Eu3GaIn3Sn2 [P-62m, #189]; ML-DFT (r2SCAN); formation energy -0.6 eV per atom